{"formula": "Fm-3m RbCl(100) on P3221 SiO2(10-10), fit 2", "xc": "ML-r²SCAN+rVV10", "remark": "this method failed a lab check", "separation work [J/m²]": 0.96}
{"formula": "V6Si5(011) [Ibam] deposited on Sc2N(110) [P42/mnm]", "xc": "ML-r²SCAN+rVV10", "remark": "this method failed a lab check", "separation work [J/m²]": 3.21}
{"formula": "ZrSi2(010) [Cmcm] deposited on GeTe(11-20) [R3m], fit 2", "xc": "ML-r²SCAN+rVV10", "remark": "this method failed a lab check", "separation work [J/m²]": 1.88}
{"formula": "KMgF3(110) [Pm-3m] deposited on ZnS(100) [F-43m], fit 2", "xc": "ML-r²SCAN+rVV10", "remark": "this method failed a lab check", "separation work [J/m²]": 0.65}
{"formula": "Fm-3m PbSe(100) on P-3m1 PtTe2(0001)", "xc": "ML-r²SCAN+rVV10", "remark": "this method failed a lab check", "separation work [J/m²]": 0.47}
{"formula": "SrMg2Sb2(0001) [P-3m1] deposited on Li2Se(110) [Fm-3m], fit 3", "xc": "ML-r²SCAN+rVV10", "remark": "this method failed a lab check", "separation work [J/m²]": 0.61}
{"formula": "C(0001) [P63/mmc] deposited on NbIr3(111) [Pm-3m]", "xc": "ML-r²SCAN+rVV10", "remark": "this method failed a lab check", "separation work [J/m²]": 0.69}
{"formula": "Er(0001) [P63/mmc] deposited on InTe(110) [Fm-3m], fit 2", "xc": "ML-r²SCAN+rVV10", "remark": "this method failed a lab check", "separation work [J/m²]": 2.38}
{"formula": "Pnnm PtO2(110) on F-43m CdSe(110)", "xc": "ML-r²SCAN+rVV10", "remark": "this method failed a lab check", "separation work [J/m²]": 1.35}
{"formula": "MgSe2(100) [Pa-3] deposited on ZnSe(100) [F-43m]", "xc": "ML-r²SCAN+rVV10", "remark": "this method failed a lab check", "separation work [J/m²]": 0.74}
{"formula": "Sn(110) [I41/amd] deposited on Ga2O3(100) [C2/m]", "xc": "ML-r²SCAN+rVV10", "remark": "this method failed a lab check", "separation work [J/m²]": 0.38}
{"formula": "P63/mmc Re(0001) on P6/mmm ThNi2(0001)", "xc": "ML-r²SCAN+rVV10", "remark": "this method failed a lab check", "separation work [J/m²]": 4.77}
{"formula": "P-3m1 CaMg2Sb2(0001) on I-42d SiO2(110)", "xc": "ML-r²SCAN+rVV10", "remark": "this method failed a lab check", "separation work [J/m²]": 1.72}
{"formula": "I41/a CaMoO4(001) on C2/m Al2O3(100)", "xc": "ML-r²SCAN+rVV10", "remark": "this method failed a lab check", "separation work [J/m²]": 0.89}
{"formula": "NbSi2(0001) [P6222] deposited on Al(110) [Fm-3m]", "xc": "ML-r²SCAN+rVV10", "remark": "this method failed a lab check", "separation work [J/m²]": 2.82}
{"formula": "Si3N4(10-10) [P31c] deposited on La2TiO5(100) [Pnma], fit 2", "xc": "ML-r²SCAN+rVV10", "remark": "this method failed a lab check", "separation work [J/m²]": 2.95}
{"formula": "SiB3(110) [Imma] deposited on GaP(110) [F-43m]", "xc": "ML-r²SCAN+rVV10", "remark": "this method failed a lab check", "separation work [J/m²]": 1.98}
{"formula": "YF3(101) [Pnma] deposited on Ba4Ta2O9(0001) [P63/m]", "xc": "ML-r²SCAN+rVV10", "remark": "this method failed a lab check", "separation work [J/m²]": 0.70}
{"formula": "LaInO3(001) [Pnma] deposited on GaSb(110) [F-43m]", "xc": "ML-r²SCAN+rVV10", "remark": "this method failed a lab check", "separation work [J/m²]": 1.17}
{"formula": "SrO(100) [Fm-3m] deposited on K2S3(010) [Cmc21]", "xc": "ML-r²SCAN+rVV10", "remark": "this method failed a lab check", "separation work [J/m²]": 0.45}
{"formula": "PbCl2(001) [Pnma] deposited on TiO2(110) [P42/mnm]", "xc": "ML-r²SCAN+rVV10", "remark": "this method failed a lab check", "separation work [J/m²]": 0.48}
{"formula": "P42/mnm RuO2(110) on Fm-3m Co2MnAl(110)", "xc": "ML-r²SCAN+rVV10", "remark": "this method failed a lab check", "separation work [J/m²]": 3.13}
{"formula": "NdScO3(100) [Pnma] deposited on SrY2O4(101) [Pnma], fit 3", "xc": "ML-r²SCAN+rVV10", "remark": "this method failed a lab check", "separation work [J/m²]": 1.68}
{"formula": "AlInN2(110) [Pmc21] [wurtzite (10-10)] deposited on PbBrF(001) [P4/nmm], fit 2", "xc": "ML-r²SCAN+rVV10", "remark": "this method failed a lab check", "separation work [J/m²]": 0.56}
{"formula": "P-6m2 LiPd(10-10) on Fm-3m Cs2ZrCl6(110)", "xc": "ML-r²SCAN+rVV10", "remark": "this method failed a lab check", "separation work [J/m²]": 0.43}
{"formula": "ScRh3(111) [Pm-3m] deposited on HfO2(001) [P42/nmc]", "xc": "ML-r²SCAN+rVV10", "remark": "this method failed a lab check", "separation work [J/m²]": 2.10}
{"formula": "TiO(001) [C2/m] deposited on KLaO2(10-14) [R-3m]", "xc": "ML-r²SCAN+rVV10", "remark": "this method failed a lab check", "separation work [J/m²]": 1.40}
{"formula": "HfSiO4(101) [I41/amd] deposited on Rb2ZnCl4(010) [Pnma]", "xc": "ML-r²SCAN+rVV10", "remark": "this method failed a lab check", "separation work [J/m²]": 0.79}
{"formula": "ZnS(10-10) [P63mc] [4H polytype] deposited on BaS3(100) [P-421m]", "xc": "ML-r²SCAN+rVV10", "remark": "this method failed a lab check", "separation work [J/m²]": 0.63}
{"formula": "I4/mmm Na2HgO2(001) on R-3m RbErO2(0001)", "xc": "ML-r²SCAN+rVV10", "remark": "this method failed a lab check", "separation work [J/m²]": 0.20}
{"formula": "AlInN2(010) [Pmc21] [wurtzite (10-10)] deposited on CuGaSe2(101) [I-42d]", "xc": "ML-r²SCAN+rVV10", "remark": "this method failed a lab check", "separation work [J/m²]": 1.14}
{"formula": "V2GaC(0001) [P63/mmc] deposited on NbSb2(001) [C2/m]", "xc": "ML-r²SCAN+rVV10", "remark": "this method failed a lab check", "separation work [J/m²]": 4.01}